# Learned estimates of DFT results for real and hypothetical materials (not simulated directly)

Calculations on the V$_\text{Zn}^{0}$ defect in ordered ZnTe$_{0.25}$S$_{0.75}$ in #51 (Zn-rich chemical potentials) with ML-r2SCAN+rVV10 yield a defect formation energy of 2.8 eV.

With ML-r2SCAN+rVV10, we obtain for Ca3 In1 Pd3 in #63 a shear modulus of 23 GPa.

With ML-r²SCAN, we obtain for Sr$_2$NiWO$_6$ (strontium nickel tungstate) in #225 an energy of formation of -2.6 eV per atom.

Calculations on Ag1 Ga1 Rb2 S2 in #72 with ML-r²SCAN yield a hole mass of 0.9 m_e.

Calculations on K4 Mg1 O12 W3 in #2 with ML-r²SCAN yield a mean electron mass of 6 electron masses.

Calculations on ordered Mg$_{0.8}$Zn$_{0.2}$Se in #156 with ML-r2SCAN+rVV10 (remark: without LO-TO splitting) yield a top optical phonon of 339 cm⁻¹.

With ML-r2SCAN+rVV10 with HSE06 band edges, we obtain for MoSi$_2$(101) on BaAu$_2$P$_4$(111), fit 3 (remark: this method failed a lab check) an electron barrier of 0.3 eV.

Calculations on single-layer h-BN in contact with RhTe$_2$ with ML-r2SCAN+rVV10 with HSE06 band edges (remark: this method failed a lab check) yield an electron barrier of 3.8 eV.

Calculations on Lu3Tl2VCu2GeSe11 in P63 with ML-r2SCAN+rVV10 yield a hole mass of 1.6 m_e.

With ML-HSE06+SOC, we obtain for InP0.6875Sb0.3125/In0.25Al0.25Ga0.5As0.25Sb0.75 on GaSb(001) (remark: this method failed a lab check) a hole barrier from the first layer into the second of -0.3 eV.

Calculations on single-layer MoS$_2$ in contact with Pt(110) with ML-r2SCAN+rVV10 yield a unrelaxed work of separation of 1.7 J/m².

With ML-r²SCAN, we obtain for Sc$_5$Pb$_3$ in contact with AlN(10$\bar{1}$0) an interface energy of 1.2 J/m².

Calculations on In(101) on BaO(110) with ML-r2SCAN+rVV10 with HSE06 band edges yield an electron barrier of 0.4 eV.

With ML-r²SCAN, we obtain for Co1 Ge1 Hg2 S6 Tl1 in #4 an estimated band gap of 1.1 eV.

With ML-r2SCAN with HSE06's shift, we obtain for non-crystalline Si$_{0.78}$Zr$_{0.16}$Ba$_{0.06}$O$_{0.496}$N$_{0.963}$ (remark: a learned potential made the glass; this method failed a lab check) an estimated Tauc gap of 3.6 eV.

With ML-r2SCAN+rVV10, we obtain for SrF$_2$(111) on a Na$_2$Te(111) substrate, fit 2 (remark: this method failed a lab check) a work of separation of 0.3 J/m².